# Predictions of a model fitted to DFT (not calculations)

| Compound | Space group | Theory | Plasma energy ħω_p [eV] |
|---|---|---|---|
| In5Pd2Ca | Immm | ML-r2SCAN | 4.98 |
| In2Cu2Sr | I4/mmm | ML-r2SCAN | 6.05 |
| Ni4RhMg | F-43m | ML-r2SCAN | 4.20 |
| Co3Ir2Ca4 | C2/m | ML-r2SCAN | 2.38 |
| Bi2CdCa2 | Ibam | ML-r2SCAN+rVV10 | 0.88 |
| GeScSn4 | C2/m | ML-r2SCAN | 6.28 |
| Al9Fe3Ca | C2/m | ML-r2SCAN | 3.33 |
| Au2GaCa2 | Ibam | ML-r2SCAN+rVV10 | 3.65 |
| InPd2Sc2 | P42/mnm | ML-r2SCAN | 3.33 |
| Mn8Zr3Sc | Cm | ML-r2SCAN | 1.73 |
| Sc2IrCuAl4 | Amm2 | ML-r2SCAN | 3.72 |
| Cu10MgCa | Pmmm | ML-r2SCAN | 6.19 |